1. cubic Hg2Te3O8 (P4_332): ML-r²SCAN G 17.1 GPa